Machine-learning estimates for known or invented materials (not calculations)

According to ML-r²SCAN, the Al1 Ge3 Mo2 (110) surface in P1 has a WF of 4.43 eV.